Values estimated by a neural network for known or invented materials (not simulated directly).

Formula, Space group, Case, Method, Result
monoclinic Sc₆Sb₂SnC₃, #12, -, ML-r2SCAN+rVV10, 650 nm reflectance 51.3 %
rhombohedral LaCuTe₂, #166, -, ML-HSE, optical birefringence 0.100
monoclinic Ac₂NdGaO₆, #14, at 300 K, ML-r²SCAN, 4ph percentage of the scattering rate of heat-carrying modes 11.3
rhombohedral YCr₃(FeO₃)₄, #155, -, ML-r2SCAN+U, phonon free energy F_ph(100 K) 68.9 meV atom⁻¹
tetragonal SrMgZn₂Ti, #119, (001) face, ML-r²SCAN, average surface stress (f_xx + f_yy)/2 (positive in tension) 0.53 N/m
SCO, C2/m, -, ML-r2SCANh, predicted direct gap E_g^dir 4.37 eV
triclinic Cs₂K₅LiTiAs₄, #2, -, ML-HSE, predicted direct gap E_g^dir 1.72 eV
K3Na3Bi2, P-3m1, -, ML-r2SCAN+rVV10 shifted to the HSE06 gap, ordinary refractive index at 589 nm 3.23
Sn2Se3S, C2, -, ML-r2SCAN+rVV10, cohesive energy E_c 3.42 eV atom⁻¹
rhombohedral Ba₃V₃GaFe₂O₁₃, #160, -, ML-r2SCAN+U, phonon free energy F_ph(100 K) 59.7 meV atom⁻¹
tetragonal Ru₃Ga, #123, -, ML-r²SCAN, energy advantage of parallel spin alignment over the best alternative arrangement 0 meV per magnetic atom
monoclinic Cs₃Ca₂NpSe₆, #12, -, ML-r2SCAN+rVV10, J_s 0.019 T